## KPb2Br5 (I4/mcm, No. 140)
ML-r²SCAN+rVV10 results
remark: without LO-TO splitting
highest optical phonon frequency at Γ: 150 cm⁻¹

## LiAlP2S6 (C2/c, No. 15)
ML-r²SCAN+rVV10 results
formation enthalpy: -0.8 eV atom⁻¹

## interface between Sc2Pt and InP(110)
ML-DFT (r2SCAN) results
interfacial energy σ: -0.8 J/m2

## Ge37O40.9N22 glass
an ML model of a learned potential results
mass density (ρ): 3.8 g/cm3

## stack with a mixed oxide of polonium (50%) and scandium (50%) between amorphous SiO2 and amorphous HfO2
ML-DFT (r2SCAN) results
remark: a learned potential made the glass; this method failed a lab check; the HfO2 is largely crystalline
Vth change: -0.68 V

## Sc4GaC2As (P-6m2)
ML-DFT (r2SCAN) results
mean linear CTE at 300 K: 10 ×10⁻⁶ K⁻¹

## KTaO3/NaSbO3 heterojunction, (001) orientation, at the in-plane lattice constant of GdScO3
an ML model of a dielectric-dependent hybrid + spin-orbit coupling results
remark: this method failed a lab check
conduction band discontinuity ΔEc (positive if higher in NaSbO3): -1.2 eV

## KNbO3/SrZrO3 heterojunction, (001) orientation, at the in-plane lattice constant of SrTiO3
an ML model of a dielectric-dependent hybrid + spin-orbit coupling results
remark: this method failed a lab check
valence band discontinuity ΔEv (positive if higher in KNbO3): 0.3 eV

## Fd-3m LaRh2(100) on P63mc PbI2(0001) [4H polytype]
ML-r²SCAN+rVV10 results
remark: this method failed a lab check
work of interfacial separation: 1.1 J/m2

## Bi2CdS4 (C2/m, No. 12), (001) face
ML-r²SCAN+rVV10 results
specific surface energy: 0.3 J/m2

## Si:H glass (51 at.% H, mass density 2.072 g cm⁻³)
ML-DFT (r2SCAN) results
remark: a learned potential made the glass
total dielectric constant (electronic + ionic): 11

## MgZn3Se4 (P-43m), (100) surface, from the bulk band edges
ML-hybrid DFT (HSE06) results
valence band maximum below the vacuum level: 6.2 eV